Output of a DFT surrogate (not first-principles results):

compound  symmetry  system  functional  remark  result
TiB2(10-11) [P6/mmm] covered by Na(100) [Im-3m]  -  -  ML-r2SCAN+rVV10  this method failed a lab check  separation work 1.29 J/m^2
CaGa2S4 (calcium gallium sulfide)  P21/c  (10-1) slab  ML-RPBE  -  HCOO adsorption energy (RPBE) -0.46 eV
Zr-V-Au compound Zr5VAu2  P-4m2  (110) slab  ML-DFT-r2SCAN  -  WF 3.64 eV
CsIn3O5  Pnma  -  ML-r2SCAN and HSE06  -  electronic dielectric constant 3.69
magnesium bismuth arsenide (Mg6Bi3As)  Ia-3  at 300 K  ML-DFT-r2SCAN  -  phonon thermal conductivity of the isotopically pure crystal 1.97 W m-1 K-1
CaNi2P2  I4/mmm  (105) surface  ML-DFT-r2SCAN  -  WF 3.29 eV
amorphous Tb0.6P0.4O1.9 gate dielectric on 4H-SiC  -  -  ML-r2SCAN with hybrid band edges  a learned potential made the glass; this method failed a lab check; 4f levels left out  ΔEc (Tb0.6P0.4O1.9 relative to 4H-SiC) 2.10 eV
AlN(0001) with a GdSi2 overlayer  -  -  ML-r2SCAN with HSE06 band edges  this method failed a lab check; 4f levels left out  barrier height ΦBn 2.10 eV
K2PdCl4(111) [P4/mmm] covered by Ba3P4(010) [Fdd2]  -  -  ML-r2SCAN+rVV10  this method failed a lab check  separation work 0.78 J/m^2
PrN(100) [Fm-3m] covered by Al(100) [Fm-3m]  -  -  ML-r2SCAN+rVV10 with HSE06 band edges  this method failed a lab check; 4f levels left out  barrier height ΦBn -0.44 eV
Zn-Cu-Mo-Ir compound Zn4Cu3MoIr2  Cmcm  (100) slab  ML-DFT-r2SCAN  -  specific surface energy 1.65 J/m^2
CdSe(0001) with a NbPt2 overlayer  -  -  ML-DFT-r2SCAN  -  interface energy 1.21 J/m^2